V₃Pt/c-BN(110) interface by ML-r2SCAN -> interface energy E_int 3.57 J/m^2
CuTe/GaN(000-1) interface by ML-r2SCAN -> interface energy E_int 1.47 J/m^2
ZrGa/InAlAs₂(110) interface by ML-r2SCAN -> interface energy E_int 0.18 J/m^2
Yb/AlGaN₂(10-10) interface by ML-r2SCAN -> interface energy E_int -0.40 J/m^2
Zr₂Ga/Ge(111) interface by ML-r2SCAN -> interface energy E_int -0.25 J/m^2
AuPb₂/Ga₂AsP(110) interface by ML-r2SCAN -> interface energy E_int 0.73 J/m^2
CaSi on c-BN(001) by ML-r2SCAN -> interface energy E_int 3.31 J/m^2
Hf₂Au/InGaP₂(001) interface by ML-r2SCAN -> interface energy E_int -0.16 J/m^2
RhSn₂/ZnS(110) interface by ML-r2SCAN -> interface energy E_int 1.04 J/m^2
Au3Cu on ZnO(0001) by ML-r2SCAN -> interface energy E_int 0.95 J/m^2
Zr₃Ir/Si(111) interface, with Te segregated at the interface by ML-r2SCAN -> interface energy E_int -0.27 J/m^2
CoAs/Si(110) interface by ML-r2SCAN -> interface energy E_int 0.75 J/m^2
Mo₂B/diamond(110) interface by ML-r2SCAN -> interface energy E_int 4.24 J/m^2
FeNi/InAs(100) interface by ML-r2SCAN -> interface energy E_int 1.71 J/m^2
Nb6C5 on Ga2AsP(001) by ML-r2SCAN -> interface energy E_int 0.99 J/m^2
BaSi on 3C-SiC(110) by ML-r2SCAN -> interface energy E_int 1.95 J/m^2